Ag2Pt14Te9 (I4/m, tetragonal) / ML-DFT (r2SCAN) / electrical resistivity times electron mean free path (ρ·λ) for transport along the best axis 22.3 ×10⁻¹⁶ Ω m²
Y2Pt4In3Si (P-4m2, tetragonal) / ML-DFT (r2SCAN) / electrical resistivity times electron mean free path (ρ·λ) for transport along the best axis 15.2 ×10⁻¹⁶ Ω m²
Ca2Ag3AsAl4 (P-4m2) / ML-DFT (r2SCAN) / electrical resistivity times electron mean free path (ρ·λ) for transport along the best axis 12.6 ×10⁻¹⁶ Ω m²
Ti2Sb (Pnma, orthorhombic) / ML-DFT (r2SCAN) / electrical resistivity times electron mean free path (ρ·λ) for transport along the best axis 17.6 ×10⁻¹⁶ Ω m²
MnCr2O6 (C2/m, monoclinic) / ML-r2SCAN+rVV10 / electrical resistivity times electron mean free path (ρ·λ) for transport along the best axis 28.8 ×10⁻¹⁶ Ω m²
BaMgGa2Si (P-31m, trigonal) / ML-DFT (r2SCAN) / electrical resistivity times electron mean free path (ρ·λ) for transport along the best axis 24.0 ×10⁻¹⁶ Ω m²
Zr6AgPd5 (Immm) / ML-DFT (r2SCAN) / electrical resistivity times electron mean free path (ρ·λ) for transport along the best axis 9.1 ×10⁻¹⁶ Ω m²
MoFeAu (P4/nmm, tetragonal) / ML-DFT (r2SCAN) / electrical resistivity times electron mean free path (ρ·λ) for transport along the best axis 10.6 ×10⁻¹⁶ Ω m²
Sr2Mg12Pt7 (P-6, hexagonal) / ML-DFT (r2SCAN) / electrical resistivity times electron mean free path (ρ·λ) for transport along the best axis 15.9 ×10⁻¹⁶ Ω m²
HfTi2NbIr4 (P2/m, monoclinic) / ML-DFT (r2SCAN) / electrical resistivity times electron mean free path (ρ·λ) for transport along the best axis 8.7 ×10⁻¹⁶ Ω m²
Y3AuAg (C2/m, monoclinic) / ML-DFT (r2SCAN) / electrical resistivity times electron mean free path (ρ·λ) for transport along the best axis 20.0 ×10⁻¹⁶ Ω m²
La2NiAu (P21/m) / ML-DFT (r2SCAN) / electrical resistivity times electron mean free path (ρ·λ) for transport along the best axis 12.0 ×10⁻¹⁶ Ω m²
SrSc3Ag (P21/m, monoclinic) / ML-DFT (r2SCAN) / electrical resistivity times electron mean free path (ρ·λ) for transport along the best axis 28.1 ×10⁻¹⁶ Ω m²
Ac3Al9CuPd2 (Pna21, orthorhombic) / ML-DFT (r2SCAN) / electrical resistivity times electron mean free path (ρ·λ) for transport along the best axis 18.4 ×10⁻¹⁶ Ω m²
V8SnMoW6 (Imma, orthorhombic) / ML-DFT (r2SCAN) / electrical resistivity times electron mean free path (ρ·λ) for transport along the best axis 9.9 ×10⁻¹⁶ Ω m²
Fe2Sn12Sb10P (Pm, monoclinic) / ML-DFT (r2SCAN) / electrical resistivity times electron mean free path (ρ·λ) for transport along the best axis 36.0 ×10⁻¹⁶ Ω m²